Estimated by a model fitted to DFT

{"compound": "zinc-blende ZnSe", "system": "interstitial S, q = +2", "method": "surrogate r2SCAN", "rate-limiting migration barrier [eV]": 0.79}
{"compound": "low quartz (SiO2)", "system": "Na on Si's site next to S on O's site", "method": "ML-HSE06", "binding energy for all-neutral constituents [eV]": 4.66}